About these data: all values are estimated by a machine-learned model of the named method and are neither calculated nor measured. Some random noise has been added.

With ML-HSE06, the binding energy (positive if they attract) (between neutral defects) for interstitial Na next to interstitial Na in zinc-blende AlAs (F-43m) is 0.7 eV.
ML-HSE06 predicts the binding energy (positive if they attract) (between neutral defects) for a substitutional Co impurity at the Si site adjacent to a substitutional Se impurity at the C site (Co(Si)–Se(C)) in 4H-carborundum (P63mc) to be 3.46 eV.
This section concerns an interface between ZrSi$_{2}$ (C49) and SiGe(110) containing Al occupying one Si site (remark: an idealized interface), whose segregation energy (negative when the best interface site is more stable than a site inside the semiconductor) in ML-r2SCAN is -0.6 eV.
For the binding energy (positive if they attract) (between neutral defects) for a complex of the Na interstitial and In at the Si position in zinc-blende SiGe (F-43m, an ordered alloy), the ML-HSE06 value is 1.4 eV.
In ML-HSE06, the complex binding energy (positive means attraction) for neutral pair from neutral constituents associated with Sb on P's site next to interstitial Cu in zinc-blende GaP (F-43m) is about 0.3 eV.
According to ML-r2SCAN+rVV10, the relaxed adhesion energy (work per area to split the interface, minimized over which surface keeps the impurity) for Ir(001) in contact with Nb$_{2}$C(01$\bar{1}$1) across an interface containing H impurities at 1.2e15 cm⁻² (remark: this method has passed no lab check, and failed one on pairs that react) equals 3.5 J/m².
Question: For AgMg(110) on LaScO$_{3}$(100) with 8.7e14 atoms/cm² of Si between them (remark: not checked against measurements), what is the impurity-modified work of separation in ML-r2SCAN? Answer: 0.8 J/m².
Modelling Cd on In's site next to interstitial Cl in CuAu-I ordered InGaAs2 (P-4m2, an ordered alloy) with ML-HSE06, one finds that the binding energy of the complex (energy released on pairing) for neutral defects is 0.7 eV.
Evaluating the relaxed work of separation (impurity left on the energetically preferred surface) for Pb(111) on V-terminated V$_{2}$AlC(0001) with F at 1.11 monolayer coverage between them (remark: not checked against measurements) with ML-r2SCAN gives about 0.1 J/m².
ML-HSE06 capture energy (drop in energy on adding one neutral interstitial to the neutral cluster) for the defect in diamond cubic Si made by adding an interstitial N atom to a vacancy whose nearest neighbours include two Bi: about 2.88 eV.
We report the ML-r2SCAN+rVV10 interfacial work of separation for Ti-terminated TiB$_{2}$(0001) covered first with N at an areal density of 9.0 nm^-2 and then with Al(111) (remark: this method has passed no lab check, and failed one on pairs that react) as about 2.61 J/m².
The ML-HSE06 functional places the complex binding energy (neutral pair from neutral constituents, energy released on pairing) for a defect pair of an interstitial Fe atom and Cr on the In site in ZB indium phosphide at about 1.5 eV.
The ML-r2SCAN value of the relaxed work of separation for Ta(110) on C54-type TiSi$_{2}$(010) with Mg impurities at 7.9e14 cm⁻² between them (remark: not checked against measurements) is 2.15 J/m².
The ML-HSE06 number for the binding energy (neutral defects, positive if bound) of an yttrium–titanium defect pair (Y_Hf–Ti_i) in ordered Hf0.5Zr0.5O2 (Pc, atomically ordered alloy) is 5.35 eV.
In this work, the relaxed separation work (lower of the values for leaving the impurity on the film or on the substrate) for a film of Ag(111) on C49-type TiSi$_{2}$(001) with 5.6 Cl atoms per square nanometre at the interface (remark: this method has passed no lab check, and failed one on pairs that react) at the ML-r2SCAN+rVV10 level is 0.5 J/m².
According to ML-HSE06, the pair binding energy (neutral defects, isolated defects minus complex) for beryllium at the silicon position next to a copper interstitial (Be_Si–Cu_i) in zinc-blende Si0.5Ge0.5 (an ordered alloy) equals 1.6 eV.
The ML-r2SCAN+rVV10 value of the relaxed separation work for Rh(111)/β-gallia-type Ga$_{2}$O$_{3}$(010) with N at an areal density of 3.6 nm^-2 between film and substrate (remark: this method failed a lab check: a work of adhesion's change between two substrates) is 1.33 J/m².
For a system consisting of the W(110)-on-WC-terminated W$_{2}$C(110) interface carrying Si at 0.82 monolayer coverage (remark: not checked against measurements), the ML-r2SCAN relaxed interfacial work of separation is 3.1 J/m².
